Approximate values from a learned model for possibly hypothetical materials (not calculations).

Within ML-r²SCAN with HSE06's shift, amorphous Ti57B43 oxide (remark: a learned potential made the glass; this method failed a lab check) is found to have an estimated Eg (Tauc) of 4.2 eV.